# Values estimated by a neural network for real and hypothetical materials (not first-principles results)

- K$_{2}$MgZnP$_{2}$ in No. 72: ML-r2SCAN+rVV10 average linear thermal expansion coefficient at 300 K 19.4 ppm/K
- ThLa$_{2}$Ga$_{2}$ in No. 139: ML-r2SCAN, quasi-harmonic to first order α$_{V}$/3 at 300 K (r2SCAN) 11.2 ppm/K
- Li$_{3}$Pd$_{2}$Zn$_{4}$ in No. 164: ML-r2SCAN, quasi-harmonic to first order α$_{V}$/3 at 300 K (r2SCAN) 22.1 ppm/K
- Ti$_{7}$WN$_{8}$ in No. 225: ML-r2SCAN meta-GGA average linear thermal expansion coefficient at 300 K 7.6 ppm/K
- Tl3CeU2Se6 in C2/m: ML-r2SCAN+rVV10, quasi-harmonic to first order α$_{V}$/3 at 300 K (r2SCAN) 14.4 ppm/K
- Ba5Sr6B6O22 in C2/m: ML-r2SCAN, quasi-harmonic to first order α$_{V}$/3 at 300 K (r2SCAN) 13.2 ppm/K
- Y$_{4}$PTeS$_{2}$ in No. 10: ML-r2SCAN+rVV10, quasi-harmonic to first order α$_{V}$/3 at 300 K (r2SCAN) 10.7 ppm/K
- Pt3Sn4 in C2/m: ML-r2SCAN meta-GGA average linear thermal expansion coefficient at 300 K 11.8 ppm/K
- MoN$_{2}$ (molybdenum dinitride) in No. 194: ML-r2SCAN, quasi-harmonic to first order α$_{V}$/3 at 300 K (r2SCAN) 3.2 ppm/K
- Nd$_{4}$NiSb$_{12}$Pd$_{3}$ in No. 14: ML-r2SCAN, quasi-harmonic to first order α$_{V}$/3 at 300 K (r2SCAN) 12.0 ppm/K
- BaB2O4 in R-3c: ML-r2SCAN, quasi-harmonic to first order α$_{V}$/3 at 300 K (r2SCAN) 11.2 ppm/K
- AgCN$_{4}$H$_{4}$ in No. 2: ML-r2SCAN meta-GGA average linear thermal expansion coefficient at 300 K 22.9 ppm/K